At the ML-HSE06 + SOC level, an AlGaP (Al fraction 0.8125)/ZnSe heterostructure, (110) orientation, at the in-plane lattice constant of ZnS0.75Se0.25 (remark: this method failed a lab check) shows an electron barrier from the first layer into the second of 0.3 eV.

According to ML-hybrid DFT (HSE06), an oxygen self-interstitial in Y2Pt2O7 (space group Pc) (remark: further charges may be stable) has a transition level above valence band (0/-1) of 1.6 eV.